Surrogate-model predictions for real and hypothetical materials (not first-principles results).

Formula; Space group; System; Method; Result
Cs2Pd3Se4; Fmmm; -; ML-r2SCAN; direction-averaged phonon thermal conductivity of the isotopically pure crystal at 300 K from the Boltzmann transport equation with r2SCAN 1.73 W/m·K
CdBaS2; Pnma; T/K = 300; ML-r²SCAN+rVV10; isotopically pure lattice thermal conductivity 1.20 W/m·K
Zr3Li2Cs2Ge2O12; P-1; temperature: 300; ML-r2SCAN; direction-averaged phonon thermal conductivity of the isotopically pure crystal at 300 K from the Boltzmann transport equation with r2SCAN 2.25 W/m·K
IrWBiO6; Pna21; -; ML-r2SCAN; direction-averaged phonon thermal conductivity of the isotopically pure crystal at 300 K from the Boltzmann transport equation with r2SCAN 3.9 W/m·K
BAl4As5; I-4; temperature: 300; ML-r²SCAN+rVV10; direction-averaged phonon thermal conductivity of the isotopically pure crystal at 300 K from the Boltzmann transport equation with r2SCAN 60 W/m·K
SnCoS3; P-31m; T/K = 300; ML-r2SCAN; isotopically pure lattice thermal conductivity 8.9 W/m·K
BiHg2CuS4; I-4; -; ML-r2SCAN; direction-averaged phonon thermal conductivity of the isotopically pure crystal at 300 K from the Boltzmann transport equation with r2SCAN 0.58 W/m·K
LuS2; C2/m; temperature: 300; ML-r2SCAN; direction-averaged phonon thermal conductivity of the isotopically pure crystal at 300 K from the Boltzmann transport equation with r2SCAN 7.7 W/m·K
Sr2TeSe4; I4/m; -; ML-r²SCAN+rVV10; direction-averaged phonon thermal conductivity of the isotopically pure crystal at 300 K from the Boltzmann transport equation with r2SCAN 1.34 W/m·K
InZn2BO5; P-1; -; ML-r2SCAN; direction-averaged phonon thermal conductivity of the isotopically pure crystal at 300 K from the Boltzmann transport equation with r2SCAN 7.1 W/m·K
stannite MnCu2GeTe4; -; temperature: 300; ML-r²SCAN+rVV10; direction-averaged phonon thermal conductivity of the isotopically pure crystal at 300 K from the Boltzmann transport equation with r2SCAN 6.3 W/m·K
CdCu2SiTeO3; Cm; -; ML-r2SCAN; direction-averaged phonon thermal conductivity of the isotopically pure crystal at 300 K from the Boltzmann transport equation with r2SCAN 1.59 W/m·K
Hf3Pb2O8; C2/m; T/K = 300; ML-r2SCAN; isotopically pure lattice thermal conductivity 3.19 W/m·K
FeIn2TiO6; P1; at 300 K; ML-r²SCAN+U; isotopically pure lattice thermal conductivity 6.7 W/m·K
In2Zn2AlLiSe6; P21/m; -; ML-r2SCAN; direction-averaged phonon thermal conductivity of the isotopically pure crystal at 300 K from the Boltzmann transport equation with r2SCAN 1.81 W/m·K
HgZnTe2; P-4m2; -; ML-r2SCAN; direction-averaged phonon thermal conductivity of the isotopically pure crystal at 300 K from the Boltzmann transport equation with r2SCAN 1.58 W/m·K
ZnBeO2; Pnma; -; ML-r2SCAN; direction-averaged phonon thermal conductivity of the isotopically pure crystal at 300 K from the Boltzmann transport equation with r2SCAN 12.3 W/m·K
RhPO4; Cmcm; -; ML-r2SCAN; direction-averaged phonon thermal conductivity of the isotopically pure crystal at 300 K from the Boltzmann transport equation with r2SCAN 31.7 W/m·K
Al5Tm3O12; Pmna; -; ML-r2SCAN; direction-averaged phonon thermal conductivity of the isotopically pure crystal at 300 K from the Boltzmann transport equation with r2SCAN 7.4 W/m·K
ZnSiP2; Pna21; T/K = 300; ML-r2SCAN; isotopically pure lattice thermal conductivity 29.4 W/m·K
CrSrRbO3; P-1; temperature: 300; ML-r2SCAN; direction-averaged phonon thermal conductivity of the isotopically pure crystal at 300 K from the Boltzmann transport equation with r2SCAN 3.5 W/m·K
Sb2SiSe7; P21; T/K = 300; ML-r²SCAN+rVV10; isotopically pure lattice thermal conductivity 0.57 W/m·K
Ga3NdS6; P21/m; T/K = 300; ML-r2SCAN; isotopically pure lattice thermal conductivity 1.52 W/m·K
Al5As2PSe3; Pmm2; at 300 K; ML-r2SCAN; isotopically pure lattice thermal conductivity 16.2 W/m·K